ML estimates for real and hypothetical materials.

When AgGa₂Zn₈ (space group C2/m, #12) is calculated with ML-r2SCAN, the longitudinal acoustic velocity is 3.80 km/s. We ran ML-r²SCAN+rVV10 on Ce₅Sb₃ (space group P6₃/mcm, #193) and found that its longitudinal acoustic velocity is 3.75 km/s. When CrF₆Ti (space group P1̄, #2) is calculated with ML-r²SCAN+U, the longitudinal acoustic velocity is 4.52 km/s. When Ba₂BiMg (space group Amm2, #38) is calculated with ML-r2SCAN, the longitudinal acoustic velocity is 2.82 km/s. When LaRu₂SZn (space group Imm2, #44) is calculated with ML-r2SCAN, the longitudinal acoustic velocity is 4.69 km/s. We ran ML-r²SCAN+U on ClNi₃O₁₃Y₇ (space group R3c, #161) and found that its longitudinal acoustic velocity is 6.12 km/s. We ran ML-r²SCAN+rVV10 on PSSe₂Y₄ (space group P2/m, #10) and found that its longitudinal acoustic velocity is 5.50 km/s. We ran ML-r2SCAN on Au₅In₂ (space group C2/m, #12) and found that its longitudinal acoustic velocity is 2.96 km/s. We ran ML-r2SCAN on Cu₂STe₂Zr (space group C2/m, #12) and found that its longitudinal acoustic velocity is 3.60 km/s. When As₂CuS₄ (space group Fd3̄m, #227) is calculated with ML-r²SCAN+rVV10, the longitudinal acoustic velocity is 5.23 km/s. When O₄OsSr (space group C2/m, #12) is calculated with ML-r2SCAN, the longitudinal acoustic velocity is 4.32 km/s. When Sr2CdReO6 (space group P21/c) is calculated with ML-r²SCAN+U, the longitudinal acoustic velocity is 5.35 km/s.